Approximate values: calculated results with some random noise added.

Based on approximate HSE06 with spin–orbit coupling, the change in n-type Schottky barrier height for Ga substituting for Ge in the amorphous layer at the Ti₀.₃₃(Si,Ge)0.67/Si₀.₅Ge₀.₅ interface (site 4, coordinated by 3 Ti, 2 Ge and 2 Si, sample 3) is estimated at 0.3 eV.
For the B-on-Ge substitutional defect in the amorphous Ti₀.₃₃(Si,Ge)0.67 overlayer on Si₀.₅Ge₀.₅ (contact sample 2, site 4, neighbouring atoms: 4 Ti and 3 Si), the change in n-type Schottky barrier height at the approximate r2SCAN (VASP, relaxed) level of theory is about 0.05 eV.
The change in n-type Schottky barrier height for Ga for Ge in the film (site 4, with 3 Ti, 2 Ge and 2 Si as neighbours) at a contact of amorphous Ti0.33(Si,Ge)0.67 on Si0.5Ge0.5, sample 3, according to approximate HSE06 with spin–orbit coupling, is about 0.1 eV.
Applied to Al in a void of the film (site 1, with 2 Ti and 6 Si as neighbours) at a contact of amorphous Ti0.50Si0.50 on Si, wide sample 3, approximate r2SCAN (VASP, relaxed, k points: 3) gives the change in n-type Schottky barrier height as about 0.0 eV.
As for In for Si in plane 4 (site 1, with 4 Si as neighbours) at a contact of amorphous Pt0.50Si0.50 on Si, sample 3, the change in n-type Schottky barrier height with approximate r2SCAN (VASP, relaxed, k points: 4, spin orbit: False) comes out at about -0.25 eV.
Approximate HSE06 with spin–orbit coupling puts the change in n-type Schottky barrier height for In for Si in plane 2 (site 4, with 1 Ti and 4 Si as neighbours) at a contact of amorphous Ti0.50Si0.50 on Si, sample 4 at 0.34 eV.
System: the indium dopant replacing silicon at site 4 of atomic plane 4 (coordinated by 4 Si) at the interface between silicon and amorphous Ti₀.₅₀Si₀.₅₀, sample 2; functional: approximate HSE06 with spin–orbit coupling; change in n-type Schottky barrier height: about 0.48 eV.
At the approximate HSE06 with spin–orbit coupling level, the change in n-type Schottky barrier height for substitutional Ga on Si site 6 (2 Ti and 4 Si neighbours) in plane 2 of the a-Ti₀.₅₀Si₀.₅₀/Si contact (wide sample 3) is -0.09 eV.
The approximate r2SCAN (VASP, relaxed) functional places the change in n-type Schottky barrier height for the boron dopant replacing germanium at site 3 of atomic plane 4 (coordinated by 1 Ge and 3 Si) at the interface between Si₀.₅Ge₀.₅ and amorphous Ti₀.₅₀(Si,Ge)0.50, sample 2 at 0.7 eV.
For the change in n-type Schottky barrier height of the gallium dopant replacing silicon at site 3 of atomic plane 2 (coordinated by 4 Si) at the interface between silicon and amorphous Ti₀.₅₀Si₀.₅₀, sample 22, approximate HSE06 with spin–orbit coupling yields 0.56 eV.
